Estimates, from a fitted model

# ML-estimated thermal conductivity [W/(m K)]; ML-estimated θ_D [kelvins]
Mg4SiGe3P8: 12.0 401
Nb5Sb3S: 5.4 288
KSbTe2: 0.80 163
Cd0.98Be0.02Te: 3.26 160
Ce3MnFeS7: 1.48 274
Li2HfO3: 3.88 488
Na2ZrTeO6: 3.73 577
RbAg5Te3: 0.193 136
ZnBH5: 2.09 299
CoSbSe: 6.3 371
Na5SnAs: 0.86 260
BeAl1.98Cr0.02O4: 28.6 1045
Cd0.78Zn0.22Te: 2.53 171
NaCd3Si2Sb4As: 1.19 189
HfO5: 3.15 308
P2_1/c V3GaO9: 3.12 398
Al2Te1.96S0.04Se: 1.65 211
Pr0.99Sc0.01VO4: 6.5 387
Mg2Ge0.44Si0.56: 4.05 527
P4/nmm RbMgH: 11.6 229
ZnHoF5: 2.07 333
KLuTe2: 2.06 182
AlGeO3: 25.7 622
AlGa2P3: 29.3 457